Estimated by a model fitted to DFT

Task: estimate the surrogate r²SCAN result for vacancy-assisted diffusion of substitutional lithium on carbon sites in 3C-SiC (F-43m) (q = +1).
Answer: migration barrier 4.91 eV